These calculated values have been blurred a little, so none is exact.

The predicted work of separation for the R-3 Y6WO12(11-20)/R3m GeTe(11-20) interface, using approximate r2SCAN+rVV10, is about 0.8 J/m².
Checked the approximate r2SCAN+rVV10 work of separation for P6/mmm ScB2(10-11) on Fd-3m LaNi2(111) and got 2.69 J/m².
For the Cmce Ba5Sb4(100)/F-43m YNiBi(100) interface, the work of separation at the approximate r2SCAN+rVV10 level of theory is about 0.67 J/m².
With the approximate r2SCAN+rVV10 functional, the work of separation for the I-42d AgInS2(101)/Fm-3m RbH(110) interface works out to about 1.14 J/m².
